Estimated by a model fitted to DFT

Within estimated HSE06, the Sr-on-Hf substitution next to one Lu atom in place of a host Hf atom in polar orthorhombic HfO2 (remark: shallow levels aren't counted) is found to have a transition level above valence band (+1/0) of 0.58 eV.